formula, theory, remark, n-type Schottky barrier height [eV]
orthorhombic MgB4(100) contacted by δ-Ni2Si(100), ML-r2SCAN+rVV10 with HSE06 band edges, this method failed a lab check, 1.09
monoclinic V2Se9(110) contacted by cubic HfN(100), ML-r2SCAN+rVV10 with HSE06 band edges, this method failed a lab check, 0.68
"cubic BaZrO3(100) contacted by hexagonal Ta2AlC(0001), lattice match 2", ML-r2SCAN+rVV10 with HSE06 band edges, this method failed a lab check, 0.77
palmierite-type Ba3V2O8(01-12) contacted by cubic LuRh2(100), ML-r2SCAN+rVV10 with HSE06 band edges, this method failed a lab check, 0.95